LaAgSe2 (P212121) | ML-r2SCAN + SOC | spin-splitting energy ΔE (CB) 0.6 meV
Ge1 S4 Sn1 (No. 50) | ML-r2SCAN + SOC | spin-splitting energy ΔE (CB) 0.0 meV
rubidium tetrabromozincate (Rb2ZnBr4) (No. 11) | ML-r2SCAN + SOC | spin-splitting energy ΔE (CB) 0.0 meV
CsPbAs (P63mc) | ML-r2SCAN + SOC | spin-splitting energy ΔE (CB) 136.0 meV
RbNa12Tl9Sn3O26 (P-4m2) | ML-r2SCAN + SOC | spin-splitting energy ΔE (CB) 0.0 meV
Cl2 Cs2 O8 Sn1 U2 (No. 216) | ML-r2SCAN + SOC | spin-splitting energy ΔE (CB) 0.0 meV
Li2 Na6 S1 Te3 (No. 64) | ML-r2SCAN + SOC | spin-splitting energy ΔE (CB) 0.0 meV
Ge1 O3 Tl2 (No. 2) | ML-r2SCAN + SOC | spin-splitting energy ΔE (CB) 0.0 meV
LiCa2ICl4 (P-1) | ML-r2SCAN + SOC | spin-splitting energy ΔE (CB) 0.0 meV
Ag1 K1 O4 S1 (No. 156) | ML-r2SCAN + SOC | spin-splitting energy ΔE (CB) 0.0 meV
ZnInAlSe3 (Cmcm) | ML-r2SCAN + SOC | spin-splitting energy ΔE (CB) 0.0 meV
Ac1 Na1 O6 Os1 (No. 149) | ML-r2SCAN + SOC | spin-splitting energy ΔE (CB) 0.3 meV
Ca2 O6 Sr1 W1 (No. 225) | ML-r2SCAN + SOC | spin-splitting energy ΔE (CB) 0.0 meV
Be4Pd2PbSe3S5 (R-3m) | ML-r2SCAN + SOC | spin-splitting energy ΔE (CB) 0.0 meV
Bi1 Ga1 O8 V2 (No. 164) | ML-r2SCAN + SOC | spin-splitting energy ΔE (CB) 0.0 meV
Al1 Bi1 Hf2 Ni2 (No. 122) | ML-r2SCAN + SOC | spin-splitting energy ΔE (CB) 5.7 meV
Ba2P7Br (P21/m) | ML-r2SCAN + SOC | spin-splitting energy ΔE (CB) 0.0 meV
Cs6Gd6Np2Ge3Br18 (P-3m1) | ML-r2SCAN + SOC | spin-splitting energy ΔE (CB) 0.0 meV
PbSn(NbO4)2 (C2/m) | ML-r2SCAN + SOC | spin-splitting energy ΔE (CB) 0.0 meV
K2H2Se (C2/c) | ML-r2SCAN + SOC | spin-splitting energy ΔE (CB) 0.0 meV
Br1 Li3 S3 Te1 (No. 160) | ML-r2SCAN + SOC | spin-splitting energy ΔE (CB) 12.9 meV
La2Np2In3AgO12 (P21/c) | ML-r2SCAN + SOC | spin-splitting energy ΔE (CB) 0.0 meV
Ba1 Se2 Tl2 (No. 166) | ML-r2SCAN + SOC | spin-splitting energy ΔE (CB) 0.0 meV
F9 Mo1 O1 Sb1 (No. 2) | ML-r2SCAN + SOC | spin-splitting energy ΔE (CB) 0.0 meV
Ag1 Sc1 Se3 Sn1 (No. 62) | ML-r2SCAN + SOC | spin-splitting energy ΔE (CB) 0.0 meV
Br4 Cs2 F6 Pd1 Ti1 (No. 119) | ML-r2SCAN + SOC | spin-splitting energy ΔE (CB) 0.0 meV
Cd2 Li3 Nb2 O11 Sb1 (No. 11) | ML-r2SCAN + SOC | spin-splitting energy ΔE (CB) 0.0 meV
Ba7GeO4(BO3)3Br (P63mc) | ML-r2SCAN + SOC | spin-splitting energy ΔE (CB) 0.0 meV
CdNi2Te3O10 (P-1) | ML-r2SCAN + SOC | spin-splitting energy ΔE (CB) 0.0 meV
B2 Lu1 S6 Sc1 (No. 148) | ML-r2SCAN + SOC | spin-splitting energy ΔE (CB) 0.0 meV
BaMnO4Br (P21/m) | ML-r2SCAN + SOC | spin-splitting energy ΔE (CB) 0.0 meV
molybdenum trisulfide (MoS3) (No. 14) | ML-r2SCAN + SOC | spin-splitting energy ΔE (CB) 0.0 meV